In0.3125Ga0.6875As/In0.5Al0.5As0.375P0.625 on InP(001) by ML-HSE06+SOC (remark: this method failed a lab check) -> valence band offset of the first layer with respect to the second layer 0.49 eV